Provenance: each value below was estimated by a machine-learned model emulating the named method, and none was calculated or measured. Some random noise has been added.

With exchange and correlation described by ML-estimated r2SCAN, the relaxed work of adhesion for In(101) on TaN-terminated ε-Fe2N-structured Ta2N(11-21) with 10.8 atoms of Zr per square nanometre where the two meet (remark: not checked against measurements) is 2.6 J/m².
This section concerns the H_i–Vac_Ge complex in rutile germanium oxide (P4_2/mnm), whose E_bind for neutral defects (isolated defects minus complex) in ML-estimated HSE06 is about 4.7 eV.
The complex binding energy for neutral defects (energy cost of separating the pair) obtained with ML-estimated HSE06 for Sr on B's site next to interstitial Au in cubic BAs (F-43m) is 2.7 eV.
What does ML-estimated r2SCAN give for the relaxed adhesion energy (work per area to split the interface, minimized over which surface keeps the impurity) of Cd(0001) in contact with B-terminated aluminium diboride-structured ScB2(11-21) across an interface containing 1.00 ML of N (remark: not checked against measurements)? 0.63 J/m².
